To the reader: each result here is what a machine-learned model estimates the named functional would give, not a calculation or measurement. Some random noise has been added.

For an extra Nb atom between lattice sites attached to a dopant-vacancy complex of composition C3V in diamond-cubic Ge, the trapping energy (energy released when the neutral cluster binds one more neutral interstitial) at the estimated DFT-HSE06 level of theory is 5.42 eV.
Going by estimated DFT-HSE06, the association energy (neutral pair from neutral constituents, positive means attraction) for the Sc_{Zn}-Pd_{i} associate in B4 zinc(II) oxide should be 0.8 eV.
Note on the interface between Ir (001) and β-gallia-type Al2O3 (100) containing 1.4e15 B atoms per square centimetre (remark: not checked against measurements): work of separation with estimated DFT-r2SCAN is 0.5 J m-2.
For Mo3Ge on Ge (111) with an interstitial Ti atom at the interface (remark: an idealized interface), the segregation energy per dopant atom at the estimated DFT-r2SCAN level of theory is -2.5 eV.
In this work, the relaxed separation work (lower of the values for leaving the impurity on the film or on the substrate) for the Cu (111)/AlF3 (01-12) boundary decorated with F at a coverage of 2/3 ML (remark: not checked against measurements) at the estimated DFT-r2SCAN level is about 0.3 J m-2.
Result for a complex of Si incorporated on the Ce sublattice and Te incorporated on the O sublattice in ceria (cerium(IV) oxide), estimated DFT-HSE06 level, pair binding energy (isolated defects minus complex) for neutral pair from neutral constituents: 3.4 eV.
